Surrogate-model predictions

Im-3m Li(100) on Fm-3m Au(100) / ML-estimated r2SCAN+rVV10 / work of separation 2.79 J/m²
cubic Ca$_{3}$SnO(110)/orthorhombic Ca$_{3}$GeO(121) / ML-estimated r2SCAN+rVV10 / work of separation 2.1 J/m²
cubic SrPd$_{2}$(100)/anti-ThCr2Si2-type Gd$_{2}$BiO$_{2}$(001) / ML-estimated r2SCAN+rVV10 / work of separation 2.48 J/m²
hexagonal NbB$_{2}$(10-11)/MAX-phase Ti$_{2}$GaN(0001) / ML-estimated r2SCAN+rVV10 / work of separation 4.6 J/m²